Formula & Space group & Case & Functional & IP [eV] \\
\hline
monoclinic MgNi3Sn2O8 & No. 15 & (11-1)-oriented surface, from the bulk band edges & ML-DFT-r2SCAN & 5.44 \\
tetragonal HgBeS2 & No. 122 & (110)-oriented surface, from the bulk band edges & ML-DFT-r2SCAN & 6.16 \\
monoclinic Al2WN4 & No. 7 & (010)-oriented surface, from the bulk band edges & ML-DFT-HSE06 & 6.32 \\
rhombohedral Li2BrCl & No. 166 & (10-11)-oriented surface, from the bulk band edges & ML-DFT-HSE06 & 7.74 \\
triclinic Mg3Al2In4Sn3P12 & No. 2 & (100)-oriented surface, from the bulk band edges & ML-DFT-r2SCAN & 5.51 \\
hexagonal barium zirconium trisilicate & No. 188 & (0001)-oriented surface, from the bulk band edges & ML-DFT-HSE06 & 4.51 \\
orthorhombic Sc2WN4 & No. 51 & (001)-oriented surface, from the bulk band edges & ML-DFT-HSE06 & 6.25 \\
monoclinic Y4N2S3 & No. 15 & (100)-oriented surface, from the bulk band edges & ML-r2SCAN+rVV10 & 5.34 \\
rhombohedral TaScS4 & No. 146 & (10-14)-oriented surface, from the bulk band edges & ML-DFT-HSE06 & 6.86 \\
orthorhombic rubidium metavanadate & No. 57 & (100)-oriented surface, from the bulk band edges & ML-DFT-HSE06 & 7.51 \\
monoclinic AlTiTaO6 & No. 7 & (100)-oriented surface, from the bulk band edges & ML-DFT-r2SCAN & 8.08 \\
tetragonal KLiTh2O5 & No. 140 & (321)-oriented surface, from the bulk band edges & ML-DFT-r2SCAN & 4.82 \\
monoclinic Sc3AsO6 & No. 11 & (20-1)-oriented surface, from the bulk band edges & ML-DFT-r2SCAN & 6.29 \\
orthorhombic Ac7BiRh8O24 & No. 57 & (110)-oriented surface, from the bulk band edges & ML-DFT-r2SCAN & 3.97 \\
monoclinic Li2SO4·H2O & No. 4 & (001)-oriented surface, from the bulk band edges & ML-DFT-r2SCAN & 7.53 \\
Fe2(HPSe3)3 & P63/m & (30-31) surface, from the bulk band edges & ML-DFT-r2SCAN & 5.69 \\
BeV8Si2Se17 & P21/c & (110) surface, from the bulk band edges & ML-DFT-HSE06 & 5.84 \\
β-strontium monouranate & - & (001)-oriented surface, from the bulk band edges & ML-DFT-HSE06 & 6.00 \\
RbPuF4 & Pnma & (201) surface, from the bulk band edges & ML-DFT-HSE06 & 5.22 \\
tetragonal Cu2CoGeSe4 & No. 82 & (121)-oriented surface, from the bulk band edges & ML-DFT-r2SCAN & 5.40 \\
monoclinic dibismuth tritelluride & No. 12 & (40-1)-oriented surface, from the bulk band edges & ML-DFT-HSE06 & 5.17 \\
BiGe2TaO8 & I-4m2 & (100) surface, from the bulk band edges & ML-DFT-HSE06 & 8.06 \\
triclinic BaSrMg2As2O & No. 1 & (01-1)-oriented surface, from the bulk band edges & ML-DFT-r2SCAN & 3.50 \\
NaLuS2 & R-3m & (10-17) surface, from the bulk band edges & ML-r2SCAN+rVV10 & 5.34 \\
trigonal VAt2 & No. 164 & (01-12)-oriented surface, from the bulk band edges & ML-DFT-r2SCAN & 5.29 \\
tetragonal scandium orthoarsenate & No. 141 & (001)-oriented surface, from the bulk band edges & ML-DFT-HSE06 & 9.16 \\
tetragonal LaPb2O4I & No. 123 & (102)-oriented surface, from the bulk band edges & ML-DFT-HSE06 & 5.83 \\
Cs16Rb4Np3Rh9O48 & P212121 & (010) surface, from the bulk band edges & ML-DFT-r2SCAN & 4.13 \\
monoclinic CaAg2P4PbS10 & No. 12 & (021)-oriented surface, from the bulk band edges & ML-DFT-r2SCAN & 5.86 \\
CrCuAgSe2S2 & P-42m & (001) surface, from the bulk band edges & ML-DFT-HSE06 & 5.26 \\
rhombohedral Sr3PtN3 & No. 148 & (0001)-oriented surface, from the bulk band edges & ML-DFT-r2SCAN & 2.70 \\
orthorhombic Sr3PdSb2 & No. 62 & (010)-oriented surface, from the bulk band edges & ML-DFT-HSE06 & 2.90 \\